Rough figures, taken from calculations and perturbed at random

* monoclinic hafnium(IV) oxide, W–vacancy defect pair (W_Hf–V_O): approximate HSE06 hybrid DFT pair binding energy (W_Hf[0] + V_O[+] -> (W_Hf-V_O)[+], positive means attraction) 1.03 eV
* ordered Hf0.5Zr0.5O2 (space group Pc), La–La defect pair (La_Hf–La_Zr), an ordered alloy: approximate HSE06 hybrid DFT pair binding energy (Fermi energy at the conduction band edge, positive means attraction) 0.15 eV
* alpha-Al2O3 (space group R-3c), F on O's site next to Y on Al's site: approximate HSE06 hybrid DFT (remark: some electrons of F_O–Y_Al(-2) may be the host's own) (2−/−) charge transition level above the VBM 7.37 eV